These calculated values have been blurred a little, so none is exact

Q: What does approximate HSE give for the Si_{Sc}-Si_{Sc} complex in C-type Sc2O3?
A: The binding energy (positive if they attract) (Si_Sc(+1) + Si_Sc(+1) + h⁺ → Si_Sc–Si_Sc(+3)) is 0.88 eV.